Neural-network predictions for materials that may not exist (not calculations):

Crystal	Space group	Case	Functional	Ionization energy [eV]
AlSO4F(0 0 1)	P-1	from the bulk band edges	ML-DFT-r2SCAN	10.4
Sc2Ca2O5(1 1 0)	Pnnm	from the bulk band edges	ML-DFT-HSE06	5.3
LaTeO4Br(0 1 1)	P-1	from the bulk band edges	ML-DFT-r2SCAN	7.4
RbP2Au3Se7	Pnnm	(011) surface, from the bulk band edges	ML-r²SCAN+rVV10	5.2